Li3Mg2 [R-3m]
functional: ML-r2SCAN
interband part of Im ε(ω) at a photon energy of 1 eV: 5.8

AuHf$_5$Y [P4/mmm]
functional: ML-r2SCAN
interband part of Im ε(ω) at a photon energy of 1 eV: 37.5

Hf$_2$Mo$_3$Nb [R-3m]
functional: ML-r2SCAN
interband part of Im ε(ω) at a photon energy of 1 eV: 42.3

MnIn3N [Pm-3m]
functional: ML-r2SCAN
interband part of Im ε(ω) at a photon energy of 1 eV: 44.8

Ga$_3$TiZn$_3$ [R-3m]
functional: ML-r2SCAN
interband part of Im ε(ω) at a photon energy of 1 eV: 24.3

GaLu$_3$N$_{21}$Sb$_2$Ti$_{15}$ [P6$_3$/mmc]
functional: ML-r2SCAN
interband part of Im ε(ω) at a photon energy of 1 eV: 30.5

In$_3$Mg$_{14}$Pt$_6$Zn$_7$ [P2]
functional: ML-r2SCAN
interband part of Im ε(ω) at a photon energy of 1 eV: 54.8

Nb2V2W [Cmcm]
functional: ML-r2SCAN
interband part of Im ε(ω) at a photon energy of 1 eV: 42.2

Pt$_5$Zn$_3$ [P6$_3$/mcm]
functional: ML-r2SCAN
interband part of Im ε(ω) at a photon energy of 1 eV: 44.2

Ag$_3$Ca$_8$Sr$_3$ [Immm]
functional: ML-r2SCAN
interband part of Im ε(ω) at a photon energy of 1 eV: 23.1

Ag$_2$GaInNb$_4$Pd$_4$ [P4/mmm]
functional: ML-r2SCAN
interband part of Im ε(ω) at a photon energy of 1 eV: 41.0

YHo2Nb2In4Ir3 [Fmmm]
functional: ML-r2SCAN
interband part of Im ε(ω) at a photon energy of 1 eV: 32.3

CeHf3Sn4S4 [P4/nmm]
functional: ML-r2SCAN+rVV10
interband part of Im ε(ω) at a photon energy of 1 eV: 15.9

AlV10CrPt35 [P4mm]
functional: ML-r2SCAN
interband part of Im ε(ω) at a photon energy of 1 eV: 52.0

AlGaPd$_2$ [P2$_1$]
functional: ML-r2SCAN
interband part of Im ε(ω) at a photon energy of 1 eV: 29.2

Be$_2$Ca$_6$Ni$_3$Rh$_5$Zn$_4$ [P-6m2]
functional: ML-r2SCAN
interband part of Im ε(ω) at a photon energy of 1 eV: 31.6

Rh$_{10}$Sc$_3$Ti$_2$Y$_{15}$ [P4/mmm]
functional: ML-r2SCAN
interband part of Im ε(ω) at a photon energy of 1 eV: 36.1

Ca$_2$CuIr [P2$_1$/m]
functional: ML-r2SCAN
interband part of Im ε(ω) at a photon energy of 1 eV: 25.2

FeGa$_3$Mn$_3$ [P6$_3$/m]
functional: ML-r2SCAN
interband part of Im ε(ω) at a photon energy of 1 eV: 36.3

Os6As2O [C2/m]
functional: ML-r2SCAN
interband part of Im ε(ω) at a photon energy of 1 eV: 32.0

TiCr2Ni10Rh8 [P-43m]
functional: ML-r2SCAN
interband part of Im ε(ω) at a photon energy of 1 eV: 61

GaLa$_2$Ni [P2$_1$/m]
functional: ML-r2SCAN
interband part of Im ε(ω) at a photon energy of 1 eV: 35.7

Al$_7$Nb$_3$Rh$_3$Ti$_5$ [Pm]
functional: ML-r2SCAN
interband part of Im ε(ω) at a photon energy of 1 eV: 45.3

Mg3ZrNi8 [I-43m]
functional: ML-r2SCAN
interband part of Im ε(ω) at a photon energy of 1 eV: 50.4

Fe4Cu3NiPd3RuPt4 [P4mm]
functional: ML-r2SCAN
interband part of Im ε(ω) at a photon energy of 1 eV: 47.4

La3Rh4Pd7 [P3112]
functional: ML-r2SCAN
interband part of Im ε(ω) at a photon energy of 1 eV: 39.2

La$_4$Pt$_5$Rh$_5$Ta$_2$Ti$_4$ [Imm2]
functional: ML-r2SCAN
interband part of Im ε(ω) at a photon energy of 1 eV: 36.6

SmPdDy3 [No. 65]
functional: ML-r2SCAN
interband part of Im ε(ω) at a photon energy of 1 eV: 33.7

NbPtSc [I4mm]
functional: ML-r2SCAN
interband part of Im ε(ω) at a photon energy of 1 eV: 44.1

B$_2$GeNi$_6$ [Immm]
functional: ML-r2SCAN
interband part of Im ε(ω) at a photon energy of 1 eV: 45.5

AgCu$_2$In$_3$Pt$_3$ [P-62m]
functional: ML-r2SCAN
interband part of Im ε(ω) at a photon energy of 1 eV: 33.4

Ca$_8$NSi$_{12}$Y$_3$ [P31m]
functional: ML-r2SCAN
interband part of Im ε(ω) at a photon energy of 1 eV: 13.7